Estimated by a model fitted to DFT

1. Nb in Im-3m, N migration by the interstitial mechanism, bcc: ML-estimated r2SCAN migration barrier 1.41 eV
2. indium phosphide (InP), Cu dopant on an In site adjacent to a Se dopant on a P site: ML-predicted HSE06 binding energy of the complex (isolated defects minus complex) for EF = Ev + Eg/2 0.92 eV
3. diamond cubic Si in Fd-3m, C on Si's site next to Li on Si's site: ML-predicted HSE06 binding energy of the complex (isolated defects minus complex) for C_Si^{×} + Li_Si′ ⇌ (C_Si–Li_Si)′ 0.92 eV
4. aluminum nitride (AlN), Li dopant on an Al site adjacent to an interstitial Li atom: estimated HSE06 binding energy of the complex (isolated defects minus complex) for Li_Al^{×} + Li_i^{•} ⇌ (Li_Al–Li_i)^{•} 0.85 eV
5. β-Ga2O3 in C2/m, Si on Ga's site next to Ta on Ga's site: surrogate HSE06 binding energy of the complex (isolated defects minus complex) for neutral pair from neutral constituents 0.02 eV
6. 4H-silicon carbide, Ga dopant on a Si site adjacent to a Ni dopant on a Si site: ML-predicted HSE06 (remark: shallow levels aren't counted) (-/2-) charge transition level above the VBM 1.5 eV
7. ordered Hf0.5Zr0.5O2 in Pc, monoclinic, Be dopant on a Zr site adjacent to a P dopant on a Hf site, ordered alloy: ML-estimated HSE06 binding energy of the complex (isolated defects minus complex) for Be_Zr′′ + P_Hf′ ⇌ (Be_Zr–P_Hf)′′′ 0.34 eV
8. β-silicon nitride, P dopant on a Si site adjacent to an interstitial Mn atom: ML-HSE06 binding energy of the complex (isolated defects minus complex) for P_Si′ + Mn_i′ ⇌ (P_Si–Mn_i)′′ 2.32 eV